Machine-learning estimates, not calculations

estimated HSE06 predicts that C at an interstitial site in the first coordination shell of one Nb atom in place of a host Al atom in θ-Al2O3 [C2/m] has an energy lowering upon pairing, Nb_Al(+2) + C_i(+2) → Nb_Al–C_i(+4) of -1.87 eV.
ML-predicted HSE06 predicts that the Na_i defect and the Te_Si substitutional defect side by side in silicon has a binding energy of the neutral pair of 0.41 eV.
estimated HSE06 gives a nearest-neighbor pair of oxygen replacing a silicon atom and a N_C substitution in 4H-SiC a binding energy of the pair in charge state -1 of 2.93 eV.
estimated HSE06 gives a nearest-neighbor pair of substitutional P on the In sublattice and a Li_In substitution in InGaZnO4 [P2/m] (an ordered alloy) a binding energy in the neutral charge state of 5.48 eV.
surrogate HSE06 gives a single La atom replacing Hf in the first coordination shell of the Cr_i defect in polar orthorhombic HfO2 a binding energy of the pair in charge state +2 of 0.84 eV.
surrogate HSE06 predicts that the Li_Si substitutional defect immediately neighbouring a single F atom replacing O in low quartz (SiO2) has an equilibrium binding energy at mid-gap of 4.6 eV.
surrogate HSE06 predicts that Ga on Hf's site next to Sc on Hf's site in HfZrO4 [Pc] (an ordered alloy) has a defect-pair binding energy for Ga_Hf(+1) + Sc_Hf(0) → Ga_Hf–Sc_Hf(+1) of 0.88 eV.
ML-estimated HSE06 gives a complex of C substituting for Zr and a single F interstitial at nearest-neighbour separation in monoclinic ZrO2 a pair binding energy at total charge +2 of 1.05 eV.
estimated HSE06 predicts that a copper atom occupying a gallium site next to a Sr_Ga substitution in ZB GaAs has a complex binding energy with E_F at the valence band's top of 0.56 eV.